Predictions of a model fitted to DFT for real and hypothetical materials (not first-principles results).

Formula  Functional  Remark  Energy of formation ΔEf [eV/atom]
melt-quenched amorphous Fe₀.₈Hf₀.₁₂B₀.₀₈  ML-r2SCAN meta-GGA  a learned potential made the glass  0.05
glassy Ga₀.₃₈Te₀.₃₇Sb₀.₂₅  ML-r2SCAN+rVV10  a learned potential made the glass  -0.15
amorphous Si67Pb17Y16 oxide  ML-r2SCAN+rVV10  a learned potential made the glass  -2.92
glassy silicon hafnium oxynitride (Hf/(Si+Hf) = 0.19, N/(N+O) = 0.11)  ML-r2SCAN+rVV10  a learned potential made the glass  -2.83
glassy Se₀.₈₃In₀.₁₂Sb₀.₀₅  ML-r2SCAN+rVV10  a learned potential made the glass  -0.12
glassy Te₀.₄₈As₀.₃₁Sb₀.₁₂Ge₀.₀₉  ML-r2SCAN+rVV10  a learned potential made the glass  0.08
amorphous S28B24In14Te34  ML-r2SCAN+rVV10  a learned potential made the glass  -0.33
melt-quenched amorphous Fe₀.₇₃B₀.₁₂Zr₀.₀₈Nb₀.₀₇  ML-r2SCAN meta-GGA  a learned potential made the glass  0.05
glassy Se₀.₄₆S₀.₄₂Ge₀.₁₂  ML-r2SCAN+rVV10  a learned potential made the glass  -0.01
amorphous B41Si35Zr24 oxide  ML-r2SCAN+rVV10  a learned potential made the glass  -2.94
glassy hafnium yttrium aluminum lanthanum oxynitride (Y/(Hf+Y+Al+La) = 0.23, Al/(Hf+Y+Al+La) = 0.17, La/(Hf+Y+Al+La) = 0.08, N/(N+O) = 0.5)  ML-r2SCAN+rVV10  a learned potential made the glass  -2.64
amorphous Fe80Si10B10  ML-r2SCAN meta-GGA  a learned potential made the glass  0.01
glassy Si-B (31 at.% B, balance Si, 2.235 g/cm3)  ML-r2SCAN+rVV10  a learned potential made the glass  0.33
glassy B₀.₄₅Si₀.₃₃Hf₀.₂₂O₁.₇₈  ML-r2SCAN+rVV10  a learned potential made the glass  -2.93
amorphous Ta43Si34B23 oxide  ML-r2SCAN+rVV10  a learned potential made the glass  -2.88
glassy InZnGaOx (In:Zn:Ga = 64:30:6)  ML-r2SCAN+rVV10  a learned potential made the glass  -1.72